Estimates, from a fitted model

Product: CsLiO₄Se
ML-estimated elastic constant C11: 47.9 GPa
Product: H₂Ni
ML-estimated elastic constant C11: 298 GPa